Estimated by a model fitted to DFT

Crystal	Symmetry	Case	Theory	Remark	Result
monoclinic HfO₂	-	In_{Hf}–P_{Hf} complex	ML-predicted HSE06	-	pair binding energy (isolated defects minus complex) for Fermi energy at the conduction band edge -0.31 eV
Mg1 O1	-	interstitial Pt (Ptᵢ) diffusion, charge state 0	estimated r2SCAN	-	migration barrier 0.69 eV
ordered Hf₀.₅Zr₀.₅O₂	Pc	Ga_{Zr}–Kᵢ complex, ordered alloy	ML-HSE06	-	pair binding energy (isolated defects minus complex) for Ga_{Zr}⁻ + Kᵢ⁺ → (Ga_{Zr}–Kᵢ)⁰ 0.72 eV
Te1 Zn1	-	As_{Te}–Mg_{Zn} complex	ML-estimated HSE06	-	pair binding energy (isolated defects minus complex) for neutral pair from neutral constituents 0.28 eV
wurtzite GaN	P63mc	interstitial H next to interstitial Li	ML-estimated HSE06	-	pair binding energy (isolated defects minus complex) for Fermi energy at the valence band edge -0.23 eV
CaF2	Fm-3m	Te migration by the interstitial mechanism, fluorite-type, charge -2	ML-r2SCAN	-	migration barrier 1.17 eV
bixbyite In₂O₃	-	interstitial Zr (Zrᵢ) diffusion, charge state +2	ML-predicted r2SCAN	-	migration barrier 1.74 eV
α-Al₂O₃	-	Feᵢ–Mnᵢ complex	ML-HSE06	-	pair binding energy (isolated defects minus complex) for Fermi energy at the valence band edge -2.92 eV
diamond-cubic C	-	interstitial Cr (Crᵢ) diffusion, charge state 0	estimated r2SCAN	-	migration barrier 2.65 eV
hcp Ti	-	diffusion of Ti-site Mn via Ti vacancies	estimated r2SCAN	-	migration barrier 0.64 eV
3C-SiC	-	Ge_{Si}–Ge_{Si} complex	estimated HSE06	-	pair binding energy (isolated defects minus complex) for Ge_{Si}⁰ + Ge_{Si}⁰ → (Ge_{Si}–Ge_{Si})⁰ -0.06 eV
orthorhombic Si₂N₂O	-	interstitial Mn (Mnᵢ) diffusion, charge state +2	estimated HSE06	-	migration barrier 0.43 eV
rutile GeO2	P42/mnm	Ga on Ge's site next to interstitial Na	surrogate HSE06	-	pair binding energy (isolated defects minus complex) for Ga_{Ge}⁻ + Naᵢ⁺ → (Ga_{Ge}–Naᵢ)⁰ 0.53 eV
beta-Si₃N₄	-	C_{Si}–Sn_{Si} complex	estimated HSE06	shallow levels aren't counted	(+/0) level relative to the valence band maximum 0.6 eV
Al1 N1	-	Sn_{Al}–Y_{Al} complex	estimated HSE06	shallow levels aren't counted	(+/−) level relative to the valence band maximum 4.37 eV
rhombohedral LaAlO₃	-	Ga_{Al}–Si_{O} complex	surrogate HSE06	-	pair binding energy (isolated defects minus complex) for Ga_{Al}⁰ + Si_{O}⁰ → (Ga_{Al}–Si_{O})⁰ 0.27 eV
In1 P1	-	interstitial Sr (Srᵢ) diffusion, charge state +2	surrogate r2SCAN	-	migration barrier 1.35 eV
α-quartz SiO2	P3221	F on O's site next to interstitial Cr	ML-predicted HSE06	-	pair binding energy (isolated defects minus complex) for F_{O}⁰ + Crᵢ⁰ → (F_{O}–Crᵢ)⁰ 2.1 eV
zincblende ZnS	-	Lu_{Zn}–Ti_{Zn} complex	estimated HSE06	shallow levels aren't counted	(2+/+) level relative to the valence band maximum 1.63 eV
Ge	-	S_{Ge}–Zn_{Ge} complex	surrogate HSE06	-	pair binding energy (isolated defects minus complex) for S_{Ge}²⁺ + Zn_{Ge}²⁻ → (S_{Ge}–Zn_{Ge})⁰ 1.73 eV
Ga1 In1 O4 Zn1	P2/m	F_{O}–Mg_{In} complex, ordered alloy	estimated HSE06	-	pair binding energy (isolated defects minus complex) for Fermi energy at mid-gap 0.62 eV
O1 Zn1	-	Hᵢ–Naᵢ complex	ML-predicted HSE06	-	pair binding energy (isolated defects minus complex) for Hᵢ⁺ + Naᵢ⁺ + 2 e⁻ → (Hᵢ–Naᵢ)⁰ -0.31 eV
Cd1 Te1	-	Li_{Cd}–Zn_{Cd} complex	ML-predicted HSE06	-	pair binding energy (isolated defects minus complex) for Li_{Cd}⁻ + Zn_{Cd}⁰ → (Li_{Cd}–Zn_{Cd})⁻ 0.01 eV
CuAu-type In₀.₅Ga₀.₅As	-	Al_{In}–P_{As} complex, ordered alloy	estimated HSE06	-	pair binding energy (isolated defects minus complex) for Al_{In}⁰ + P_{As}⁰ → (Al_{In}–P_{As})⁰ -0.05 eV